R-3m NiCl2(0001) on Imm2 Cu2GeTe3(101) | ML-r²SCAN+rVV10 | shortest distance across: 3.30 Å
SrS (100) [Fm-3m] deposited on MoTe2 (001) [P21/m] | ML-r²SCAN+rVV10 | shortest distance across: 3.53 Å
PbI2 (0001) [P63mc] [4H polytype] deposited on Cu3Sn (001) [Pmmn] | ML-r²SCAN+rVV10 | shortest distance across: 3.29 Å
P63/mmc AgAlO2(10-10) on Pm-3m PbTiO3(100) | ML-r²SCAN+rVV10 | shortest distance across: 2.00 Å
I4/mmm SnF4(001) on F-43m CdSe(100) | ML-r²SCAN+rVV10 | shortest distance across: 2.50 Å
BaAl2O4 (0001) [P6322] deposited on YGe3 (001) [Cmcm] | ML-r²SCAN+rVV10 | shortest distance across: 2.15 Å
CaS (100) [Fm-3m] deposited on BaSnO3 (100) [Pm-3m], fit 4 | ML-r²SCAN+rVV10 | shortest distance across: 2.46 Å
Au (111) [Fm-3m] deposited on CuAlSe2 (110) [I-42d] | ML-r²SCAN+rVV10 | shortest distance across: 2.51 Å
Pm-3m MgAg(110) on I-42d AgAlTe2(110) | ML-r²SCAN+rVV10 | shortest distance across: 2.66 Å
Si2N2O (010) [Cmc21] deposited on TiO2 (101) [I41/amd] | ML-r²SCAN+rVV10 | shortest distance across: 1.62 Å
ErAuSn (110) [F-43m] deposited on HfS3 (001) [P21/m] | ML-r²SCAN+rVV10 | shortest distance across: 2.53 Å
I-4 BPO4(100) on R-3m TlErS2(0001) | ML-r²SCAN+rVV10 | shortest distance across: 3.12 Å
B6P (01-12) [R-3m] deposited on CaIn2P2 (10-10) [P63/mmc] | ML-r²SCAN+rVV10 | shortest distance across: 2.05 Å
P63/mmc Ti(10-11) on R3m KNO3(11-20) | ML-r²SCAN+rVV10 | shortest distance across: 1.82 Å
P-4m2 AlInP2(001) [zincblende (100)] on P63/mmc MoS2(0001) | ML-r²SCAN+rVV10 | shortest distance across: 2.95 Å
MnIr (110) [P4/mmm] deposited on AgGaTe2 (110) [I-42d] | ML-r²SCAN+rVV10 | shortest distance across: 2.53 Å